{"formula": "monoclinic Ba2Cu2AgO5", "sg": "P2_1", "xc": "ML-r²SCAN", "electronic permittivity by r2SCAN": 8.1}
{"formula": "tetragonal S2O5F2", "sg": "P-42_1c", "xc": "ML-r²SCAN", "electronic permittivity by r2SCAN": 2.10}
{"formula": "triclinic C9H7N5", "sg": "P-1", "xc": "ML-HSE06", "electronic permittivity": 2.92}
{"formula": "monoclinic GaAsSe2S2", "sg": "P2_1/c", "xc": "ML-r²SCAN", "electronic permittivity by r2SCAN": 5.49}
{"formula": "rhombohedral NaLiF2", "sg": "R-3m", "xc": "ML-HSE06", "electronic permittivity": 1.89}
{"formula": "hexagonal LiZnBO3", "sg": "P-6", "xc": "ML-HSE06", "electronic permittivity": 2.75}
{"formula": "rhombohedral Mn3TcGe3AuO8", "sg": "R3c", "xc": "ML-r²SCAN", "electronic permittivity": 5.80}
{"formula": "MnNbO4", "sg": "Pm", "xc": "ML-HSE06", "electronic permittivity": 5.23}
{"formula": "orthorhombic Rb2CuScF7", "sg": "Imm2", "xc": "ML-r²SCAN+U and HSE06", "electronic permittivity": 2.15}
{"formula": "Ca2Pu3MgF18", "sg": "R-3", "xc": "ML-HSE06", "electronic permittivity": 2.25}
{"formula": "triclinic Cs7Cu7O12(O2)2", "sg": "P-1", "xc": "ML-r²SCAN+U and HSE06", "electronic permittivity": 3.16}
{"formula": "LaAg3P2S8", "sg": "C2/c", "xc": "ML-HSE06", "electronic permittivity": 5.34}